A fitted model's guesses for possibly hypothetical materials:

Calculations on NiScBi2 [P-3m1] with ML-DFT (r2SCAN) yield a G of 35.2 GPa.
With ML-r²SCAN+rVV10, we obtain for Cs2RbKI4 [P2/m] a G of 5.3 GPa.
With ML-DFT (r2SCAN), we obtain for IrPt6Zn [C2/m] a G of 81 GPa.
Calculations on Gd2Th4Re6Si6C3 [P1] with ML-DFT (r2SCAN) yield a G of 75 GPa.
With ML-DFT (r2SCAN), we obtain for Na3CuTa2Cr2O12 [P4_2/n] a G of 114 GPa.
Calculations on Ba2LuSi2O2S4F3 [P4/mmm] with ML-DFT (r2SCAN) yield a G of 32.9 GPa.
With ML-DFT (r2SCAN), we obtain for Sr2Hf4Si7As14 [Cmmm] a G of 33.0 GPa.
With ML-DFT (r2SCAN), we obtain for Y5PtAg2 [Pbam] a G of 20.0 GPa.